{"compound": "Cu3ZnMgBr2O4", "space_group": "P4/mmm, tetragonal", "method": "ML-r2SCAN+U", "predicted band gap [eV]": 0.93}
{"compound": "RhSrAtO6", "space_group": "P312, trigonal", "method": "ML-DFT-r2SCAN", "hole mass [m_e]": 4.8}